At the ML-DFT (r2SCAN) level, LaAgAl6 (P4/mmm) shows a plasma frequency of 3.57 eV.
According to ML-DFT (r2SCAN), V6RhGa (Pm-3) has a plasma frequency of 2.84 eV.
At the ML-DFT (r2SCAN) level, Ba2ScZn3Ga4 (P-4m2) shows a plasma frequency of 3.60 eV.
At the ML-DFT (r2SCAN) level, MnRuCuGa (F-43m) shows a plasma frequency of 4.94 eV.
According to ML-DFT (r2SCAN), Zr6Ti3Al9Zn3Ga (P4/mbm) has a plasma frequency of 2.31 eV.
According to ML-DFT (r2SCAN), Sc2FeRu2Rh3H2 (Pbam) has a plasma frequency of 3.14 eV.
At the ML-DFT (r2SCAN) level, Ca2LaCo3Cu6 (P-1) shows a plasma frequency of 2.55 eV.
According to ML-DFT (r2SCAN), ZrV2C3 (P-3m1) has a plasma frequency of 3.84 eV.
At the ML-DFT (r2SCAN) level, Th2CuSb (Amm2) shows a plasma frequency of 3.13 eV.
At the ML-r2SCAN+rVV10 level, NiHf3S6 (R-3) shows a plasma frequency of 1.55 eV.
At the ML-r2SCAN+rVV10 level, Sn3SrS (Pm-3m) shows a plasma frequency of 5.27 eV.
At the ML-DFT (r2SCAN) level, ZrMo2B2 (P4/mbm) shows a plasma frequency of 3.09 eV.
According to ML-DFT (r2SCAN), Ca2Ag3AlGe4 (P41212) has a plasma frequency of 3.94 eV.
According to ML-DFT (r2SCAN), La3Hf3Ti3Si8 (C2/m) has a plasma frequency of 1.97 eV.
At the ML-DFT (r2SCAN) level, Pd6Mg2Bi (C2/m) shows a plasma frequency of 4.65 eV.
According to ML-DFT (r2SCAN), Na4CaEu3Pd24 (P4/mmm) has a plasma frequency of 3.13 eV.